{"compound": "In0.375Al0.0625Ga0.5625As/ZnxMg1−xSe (x = 0.0625) heterojunction, (001) orientation, at the in-plane lattice constant of InP", "method": "ML-HSE06 with spin–orbit coupling", "remark": "this method failed a lab check", "ΔE_c (Zn0.0625Mg0.9375Se relative to In0.375Al0.0625Ga0.5625As) [eV]": 0.9}
{"compound": "Ca3P4O13", "space_group": "No. 15", "system": "(20-1) face, from the bulk band edges", "method": "ML-HSE06", "ionisation energy [eV]": 8.8}
{"compound": "cubic SrF2(110)/cubic SrO(100)", "method": "ML-r2SCAN+rVV10 with HSE06 band edges", "ΔE_v (SrF2 relative to SrO) [eV]": -3.9}
{"compound": "SnGeTe2", "space_group": "P21/c", "method": "ML-r2SCAN+rVV10", "ΔH_f [eV/atom]": -0.1}
{"compound": "ZnRh5Nb4", "space_group": "No. 123", "system": "(221) face", "method": "ML-r2SCAN+rVV10", "vacuum work function [eV]": 4.4}
{"compound": "β-In0.25Ga1.75O3/β-Al0.75Ga1.25O3 on β-AlGaO3(−201)", "method": "an ML model of a dielectric-dependent hybrid with spin–orbit coupling", "remark": "this method failed a lab check", "ΔE_c (β-Al0.75Ga1.25O3 relative to β-In0.25Ga1.75O3) [eV]": 0.7}
{"compound": "Ni12Ga8Sc3As", "space_group": "No. 107", "system": "(101) face", "method": "ML-r2SCAN", "surface energy σ [J m⁻²]": 1.5}
{"compound": "CeNi4Ga", "space_group": "Cmmm", "system": "(010) surface", "method": "ML-RPBE", "RPBE adsorption energy of CO [eV]": -1.5}